Properties predicted by machine learning for materials that may not exist (not simulated directly)

Formula & Space group & Case & Functional & Formation energy of a pair of neighbouring anti-site defects [eV] \\
\hline
ZnCuRhPt & F-43m & Cu_Pt–Pt_Cu double antisite, charge: 0 & ML-r²SCAN & -0.08 \\
TcKH$_2$Br$_8$ & P-1 & H_K–K_H double antisite, charge: 0 & ML-r²SCAN+rVV10 & 1.62 \\